Values estimated by a neural network for possibly hypothetical materials (not first-principles results).

[ML-r2SCAN] crystalline NbRe/ZrO₂ (remark: a learned potential made the glass; this method failed a lab check): effective metal work function = 3.87 eV
[ML-r²SCAN+rVV10] Nb₂RhSeS₄ in F-43m: plasma energy ħω_p = 1.83 eV
[ML-r²SCAN+rVV10 with HSE06 band edges] C2/c Y2MoO6(010) on F-43m BAs(110): VBO (Y₂MoO₆ relative to BAs) = -2.89 eV
[ML-r²SCAN+rVV10] Zr₂N₂S(0001) [P6₃/mmc] deposited on MoSe₂(0001) [P6₃/mmc] (remark: this method failed a lab check): separation work = 0.37 J/m²
[ML-r²SCAN+rVV10 with HSE06 band edges] BaS₃(001) [P-42₁m]/Rh₂O₃(100) [Pbcn] interface: VBO (BaS₃ relative to Rh₂O₃) = -0.02 eV
[ML-HSE06] Ag₂Sb₂S₅ in P-1: predicted band gap = 1.21 eV
[an ML model of a learned potential] amorphous As-Te (36 at.% Te, balance As): mass density = 5.16 g/cc
[ML-r²SCAN+rVV10] C₂₀Li₂₄FeF₂O₄ in P-1: G = 52 GPa
[ML-r2SCAN] film of PtCoO₂ on Si(111), with interfacial Mo: interfacial energy γ = -4.01 J/m²
[ML-r2SCAN] Hf₄Ta₄SiMo₄Pb₃ in C2: plasma energy ħω_p = 2.23 eV
[ML-r2SCAN] Au in Fm-3m, dilute limit of Ir doping: solution enthalpy referenced to the pure solute element = 1.30 eV
[ML-r²SCAN+rVV10] CsLi₃Ba₄As₃ in P-6m2: B0 = 17.7 GPa
[ML-r²SCAN+rVV10] CaSnS₂ in Pm: static k value = 41.1
[an ML model of a dielectric-dependent hybrid+SOC] β-Al₀.₂₅Ga₁.₇₅O₃/β-ScGaO₃ heterojunction, strained to β-Al₀.₅Ga₁.₅O₃ (010) (remark: this method failed a lab check): VBO (β-Al₀.₂₅Ga₁.₇₅O₃ relative to β-ScGaO₃) = -0.08 eV
[ML-r²SCAN with HSE06's shift] amorphous Y71Zr20Al9 oxide (remark: a learned potential made the glass; this method failed a lab check): predicted Tauc gap energy ET = 5.35 eV
[ML-HSE06] ordered InAs₀.₅P₀.₅ in R3m, magnesium dopant on an indium site (remark: further charges may be stable): trap level Et − Ev (0/1-) = 0.03 eV